Predictions of a model fitted to DFT for possibly hypothetical materials (not first-principles results):

With ML-DFT (r2SCAN), we obtain for a (0 6 1)-oriented surface of MnW2O5 (manganese tungsten oxide) [#63] (from the bulk band edges) an ionization potential (IP) of 4.73 eV.
Calculations on Cs2Ba2S2O9 [#12] with ML-DFT (r2SCAN) yield a modulus of rigidity (G) of 16.8 GPa.
With ML-DFT (r2SCAN), we obtain for a (30-31)-oriented surface of SrFe2Ag3 intermetallic [#191] a vacuum work function of 3.46 eV.
Calculations on the TaPt3/AlSb(110) contact with ML-DFT (r2SCAN) yield an interface energy of 0.18 J m-2.
Calculations on Zr2U3Ge4 (zirconium uranium germanide) [#87] with ML-DFT (r2SCAN) yield a bulk modulus B of 94 GPa.
Calculations on CsPrSeCl2 [#62] with ML-r2SCAN+rVV10, without spin-orbit coupling, averaged at 300 K, over all directions yield a ⟨m_h*⟩ of 1.86 m₀.
Calculations on PbTiO3/CaSn0.5Ge0.5O3 on KTaO3(001) with an ML model of a dielectric-dependent hybrid + spin-orbit coupling (remark: this method failed a lab check) yield a conduction-band offset (CaSn0.5Ge0.5O3 minus PbTiO3) of 0.23 eV.
Calculations on a (1 0 0)-oriented surface of PtAuBi4 intermetallic [#14] with ML-r2SCAN+rVV10 yield a surface energy of 0.69 J m-2.